## antifluorite beryllium carbide, Cu interstitial (Cuᵢ)
ML-HSE06 results
remark: further charges may be stable
trap level Et − Ev (0/+): 1.92 eV

## SrI2·2H2O (C2/c)
ML-r2SCAN results
effective mass (holes): 1.34 m_0

## Fm-3m SrS(100) on Pnma Ca3AsN(110)
ML-r2SCAN+rVV10 with HSE06 band edges results
VBO (film relative to the substrate): -2.79 eV

## Bi₃Fe₅K₂MnO₁₅Sr (Pmmn)
ML-r2SCAN results
E_f: -1.75 eV atom⁻¹

## BaCa₃Hf₁₂N₈O₁₆ (C2/m)
ML-HSE06 results
estimated band gap: 3.59 eV

## β-Ga₂O₃/β-Al₀.₂₅In₀.₅Ga₁.₂₅O₃ heterostructure, pseudomorphic on β-Al₁.₂₅In₀.₂₅Ga₀.₅O₃(−201)
an ML model of a dielectric-dependent hybrid + spin-orbit coupling results
remark: this method failed a lab check
VBO (first layer relative to the second layer): -0.43 eV

## BaIn₂P₂(0001) slab (R-3m)
ML-r2SCAN results
ionization potential (IP): 4.20 eV

## a-SrSiLaOxNy (Sr:Si:La = 50:37:13, O:N = 88:12)
an ML model of a learned potential results
mass density ρm: 4.19 g/cm³

## BeGeLi₂Se₄ (I-4)
ML-r2SCAN results
κL (avg., isotopically pure, 300 K, r2SCAN-BTE): 9.3 W m⁻¹ K⁻¹

## Nb₃O₂₄P₆Ta (C2)
ML-PBEsol results
electron-phonon resistivity at 300 K: 102 micro-ohm cm

## Ga₂In₂SZr₂ (P6₃/mcm)
ML-PBEsol results
estimated band gap: 0.00 eV

## BCo₁₄La₂ (P4₂/mnm)
ML-r2SCAN results
orientation-averaged linear expansion coefficient α(300 K): 12.5 ×10⁻⁶ K⁻¹